Properties predicted by machine learning for known or invented materials:

Formula; Symmetry; System; Functional; Remark; Result
HoTe; P63/mmc; V_Te^0, Te-rich; ML-r²SCAN+rVV10; 4f moments left out; change of net moment 0.00 μB
BO2; P21/c; -; ML-r²SCAN+rVV10; -; universal anisotropy index 13.5
HfTiIr2Sb2; Pm; -; ML-r²SCAN shifted to the HSE06 gap; -; refractive index at long wavelengths 3.79
β-CaB4O7; -; -; ML-r2SCAN; -; largest shear thickness coupling k2 4.7 %
ZrPt5As; P4/mmm; -; ML-r2SCAN; -; states at Fermi level with spin-orbit coupling 0.409 per eV per atom
ZnScO2; Immm; -; ML-r2SCAN; -; cohesive energy 5.38 eV/atom
AlxGa1−xN (x = 0.1875)/CdxZn1−xO (x = 0.25), pseudomorphic on Al0.1875Ga0.8125N(0001); -; -; ML-HSE06 + SOC; -; estimated second layer's gap 1.85 eV
Ag2NaAsS4; C2; -; ML-HSE06; -; density 3.88 g/cm³